Estimates for ideal, clean interfaces

Compound	Method	Remark	W_sep [J m-2]
Im-3m Fe (100) on an Aem2 Bi2TeO5 (100) substrate	estimated r²SCAN+rVV10	this method failed a lab check: work of separation	1.52